Estimated by a model fitted to DFT

zinc blende CdTe, diffusion of the Nb(Cd)-Vac(Cd) complex, +1 charge state | ML-r2SCAN meta-GGA | migration barrier 1.5 eV
bulk 2H-MoS2, tungsten diffusing interstitially, neutral | ML-r2SCAN meta-GGA | migration barrier 1.5 eV
4H-SiC, diffusion of the Fe(Si)-Vac(Si) complex, neutral | ML-HSE06 hybrid DFT | migration barrier 5.11 eV
wurtzite BeO, titanium diffusing interstitially, +2 charge state | ML-HSE06 hybrid DFT | migration barrier 1.67 eV
rock salt TiN, diffusion of the As(Ti)-Vac(Ti) complex | surrogate r2SCAN meta-GGA | migration barrier 3.39 eV
wurtzite ZnO, argon diffusing interstitially, neutral | estimated HSE06 hybrid DFT | migration barrier 0.85 eV
rutile GeO2, beryllium diffusing interstitially, +2 charge state | ML-estimated r2SCAN meta-GGA | migration barrier 0.71 eV
rock salt MgO, platinum diffusing interstitially, +2 charge state | ML-r2SCAN meta-GGA | migration barrier 1.19 eV
zinc blende GaSb, vanadium diffusing interstitially, neutral | estimated HSE06 hybrid DFT | migration barrier 0.96 eV
SnO2 (P42/mnm), Mn migration by the interstitial mechanism, rutile, charge +1 | surrogate HSE06 hybrid DFT | migration barrier 0.66 eV
θ-Al2O3, silicon diffusing interstitially, +2 charge state | ML-estimated r2SCAN meta-GGA | migration barrier 0.93 eV
rhombohedral AlLaO3, arsenic diffusing interstitially, +5 charge state | surrogate HSE06 hybrid DFT | migration barrier 2.77 eV
β-Ga2O3, palladium diffusing interstitially, +2 charge state | surrogate HSE06 hybrid DFT | migration barrier 0.95 eV
HfSiO4 (I41/amd), Ru migration by the interstitial mechanism, zircon-type, charge +3 | ML-estimated r2SCAN meta-GGA | migration barrier 1.42 eV
zinc blende ZnTe, iodine diffusing interstitially, +3 charge state | estimated HSE06 hybrid DFT | migration barrier 1.2 eV
Si (Fd-3m), vanadium migration by the interstitial mechanism, diamond-cubic, charge +1 | surrogate r2SCAN meta-GGA | migration barrier 1.19 eV
rhombohedral TaLiO3, diffusion of the Si(O)-Vac(O) complex, neutral | ML-estimated r2SCAN meta-GGA | migration barrier 2.77 eV
C (Fd-3m), Ag migration by the interstitial mechanism, diamond-cubic, charge +1 | ML-HSE06 hybrid DFT | migration barrier 2.77 eV
zinc blende ZnSe, iron diffusing interstitially, neutral | surrogate r2SCAN meta-GGA | migration barrier 0.53 eV
YOF (R-3m), Au migration by the interstitial mechanism, rhombohedral, charge -1 | surrogate r2SCAN meta-GGA | migration barrier 1.46 eV
anatase TiO2, tin diffusing interstitially, +2 charge state | estimated r2SCAN meta-GGA | migration barrier 1.21 eV